ML-r²SCAN predicts that Co<sub>2</sub>Si/AlGaAs<sub>2</sub>(001) has an interface energy of 1.7 J/m².

ML-r²SCAN gives Mg<sub>2</sub>Er/ZnSe(110) an interface energy of -1.6 J/m².